# Predictions of a model fitted to DFT for real and hypothetical materials (not calculations)

Compound & Space group & Case & Functional & Median lifetime (heat carriers) [ps] \\
\hline
In2S2Te & Pnma & temperature: 300 K & ML-r²SCAN+rVV10 & 22.5 \\
ClHoSe3Te & Pnma & temperature: 300 K & ML-r2SCAN & 8.8 \\
AsCuK2 & Cmcm & temperature: 300 K & ML-r²SCAN+rVV10 & 5.0 \\
Ga2S3 & Cm & at 300 K & ML-r²SCAN+rVV10 & 28.5 \\
Mg2O8SrV2 & P-1 & temperature: 300 K & ML-r2SCAN & 3.53 \\
CuF6Y & R-3 & temperature: 300 K & ML-r2SCAN & 4.7 \\
HoP5 & P21/m & at 300 K & ML-r²SCAN+rVV10 & 24.8 \\
AlHSnSr & P3m1 & temperature: 300 K & ML-r2SCAN & 15.5 \\
Li2InAlS4 & I-4 & at 300 K & ML-r2SCAN & 44 \\
CaLaO5Ta & C2/c & temperature: 300 K & ML-r2SCAN & 3.06 \\
CaSrTe4 & P4/nbm & temperature: 300 K & ML-r²SCAN+rVV10 & 9.6 \\
AlCdO10Y5 & Pnma & temperature: 300 K & ML-r2SCAN & 8.8 \\
BaNpTiO6 & P-31c & at 300 K & ML-r²SCAN+U & 7.9 \\
Ba2F2O & P42/mcm & temperature: 300 K & ML-r²SCAN+rVV10 & 11.2 \\
BiGaO3 & Amm2 & temperature: 300 K & ML-r2SCAN & 9.2 \\
B9O25Sr2V2Y3 & P21 & temperature: 300 K & ML-r2SCAN & 7.1 \\
CuHo2O4 & C2/m & temperature: 300 K & ML-r2SCAN & 9.4 \\
AsBBa3S7 & Pnma & temperature: 300 K & ML-r²SCAN+rVV10 & 4.5 \\
AlMn3O9Sb2 & P-3m1 & temperature: 300 K & ML-r2SCAN & 6.2 \\
Ba8CuSi4Ag3O24 & P-1 & at 300 K & ML-r2SCAN & 5.3 \\
B3H8Na & Pmma & temperature: 300 K & ML-r²SCAN+rVV10 & 2.10 \\
BiLaO8V2 & I-4 & temperature: 300 K & ML-r2SCAN & 1.26 \\
Bi3Ga5O12 & Ia-3d & temperature: 300 K & ML-r²SCAN+U & 6.3 \\
GaO10Sc5Zn & P21/c & temperature: 300 K & ML-r2SCAN & 6.9 \\